Q: What does ML-DFT-HSE06 give for Cs<sub>2</sub>Li<sub>2</sub>HgAs<sub>2</sub> in C2/m?
A: The estimated bandgap is 1.7 eV.

Task: estimate the ML-DFT-HSE06 result for Bi<sub>2</sub>PtSn in Fm-3m.
Answer: estimated bandgap 0.0 eV

Q: What does ML-GW (G0W0 from r2SCAN) give for K<sub>2</sub>SnSi<sub>3</sub>O<sub>9</sub> in P6<sub>3</sub>/m?
A: The estimated bandgap is 7.5 eV.

Q: What does ML-DFT-HSE06 give for Ba<sub>2</sub>MoBiO<sub>6</sub> in R-3m?
A: The estimated bandgap is 1.0 eV.

Task: estimate the ML-DFT-HSE06 result for Sr<sub>2</sub>YInS<sub>5</sub> in Cmc2<sub>1</sub>.
Answer: estimated bandgap 2.9 eV

Task: estimate the ML-DFT-HSE06 result for C<sub>24</sub>H<sub>34</sub>P<sub>2</sub>O<sub>2</sub>Mo<sub>2</sub> in P-1.
Answer: estimated bandgap 3.1 eV

Q: What does ML-DFT-HSE06 give for BaLaCo2O5 in Cmm2?
A: The estimated bandgap is 1.6 eV.

Q: What does ML-DFT-HSE06 give for Tl<sub>2</sub>HgSnBr<sub>4</sub> in C2/m?
A: The estimated bandgap is 1.9 eV.

Task: estimate the ML-DFT-HSE06 result for K<sub>2</sub>BaGe<sub>4</sub>Nd<sub>14</sub>N<sub>14</sub> in P1 (remark: 4f levels left out).
Answer: estimated bandgap 0.4 eV

Task: estimate the ML-DD-r2SCANH with spin-orbit coupling result for Ga9Al7O24 in R3.
Answer: estimated bandgap 7.3 eV

Q: What does ML-DFT-HSE06 give for Sn3ReO3N2H in Pm?
A: The estimated bandgap is 1.6 eV.

Q: What does ML-evGW0 give for USe2Cl2 in C2/m?
A: The estimated bandgap is 2.1 eV.

Task: estimate the ML-DFT-HSE06 result for Ag<sub>2</sub>MgSn<sub>2</sub>Cl<sub>8</sub> in Pnn2.
Answer: estimated bandgap 3.7 eV

Q: What does ML-DFT-HSE06 give for C<sub>7</sub>H<sub>16</sub>N<sub>2</sub>O<sub>4</sub>S in P-1?
A: The estimated bandgap is 6.3 eV.

Task: estimate the ML-DFT-HSE06 result for Rb<sub>5</sub>Ru<sub>2</sub>Br<sub>12</sub>F<sub>3</sub> in I4mm.
Answer: estimated bandgap 1.4 eV

Task: estimate the ML-GW (G0W0 from HSE06) result for Li<sub>4</sub>Na<sub>5</sub>CuCd<sub>4</sub>In<sub>10</sub>S<sub>24</sub> in P-4.
Answer: estimated bandgap 2.4 eV

Task: estimate the ML-DFT-HSE06 result for AgTiSnS4 in Imma.
Answer: estimated bandgap 0.2 eV

Q: What does ML-G0W0 with spin-orbit coupling give for K<sub>4</sub>CeTiSi<sub>12</sub>O<sub>30</sub> in C2/c?
A: The estimated bandgap is 5.8 eV.

Task: estimate the ML-GW (G0W0 from r2SCAN) result for Hg2PbSiP4 in I-4.
Answer: estimated bandgap 0.3 eV

Task: estimate the ML-DFT-HSE06 result for Ta<sub>9</sub>B<sub>2</sub>Mo<sub>3</sub>W<sub>6</sub>C in P4/nmm.
Answer: estimated bandgap 0.0 eV

Q: What does ML-DFT-HSE06 give for La<sub>2</sub>Y<sub>2</sub>As<sub>3</sub>S in Cmmm?
A: The estimated bandgap is 0.0 eV.

Task: estimate the ML-DFT-HSE06 result for FeScTaO<sub>5</sub> in Cc.
Answer: estimated bandgap 3.1 eV

Task: estimate the ML-HSE06+D3 result for Mg<sub>2</sub>Zr<sub>2</sub>Pb<sub>3</sub>Se<sub>3</sub>O<sub>15</sub> in P-1.
Answer: estimated bandgap 4.5 eV

Q: What does ML-DFT-HSE06 give for InSeF in P3m1?
A: The estimated bandgap is 2.3 eV.

Q: What does ML-DFT-HSE06 give for Na<sub>3</sub>Fe(PH<sub>3</sub>)(CP)<sub>5</sub>·7H<sub>2</sub>O in P-1?
A: The estimated bandgap is 4.5 eV.

Task: estimate the ML-DFT-HSE06 result for Na<sub>5</sub>WSbSe<sub>8</sub> in I-4m2.
Answer: estimated bandgap 1.8 eV

Task: estimate the ML-DFT-HSE06 result for NaSr2TbTi4O12 in P-42m (remark: 4f levels left out).
Answer: estimated bandgap 3.5 eV

Task: estimate the ML-DFT-HSE06 result for Pd<sub>5</sub>Te<sub>4</sub> in I4/m.
Answer: estimated bandgap 0.0 eV

Task: estimate the ML-DFT-HSE06 result for LiZnAuGeTeSe2S in P21.
Answer: estimated bandgap 1.8 eV

Task: estimate the ML-GW (G0W0 from HSE06) result for CdFe2SnN4 in Pc.
Answer: estimated bandgap 1.8 eV

Q: What does ML-DFT-HSE06 give for Cs<sub>4</sub>As<sub>2</sub>O<sub>5</sub> in Cm?
A: The estimated bandgap is 4.2 eV.

Task: estimate the ML-DFT-HSE06 result for Li2SrPH in C2/m.
Answer: estimated bandgap 2.2 eV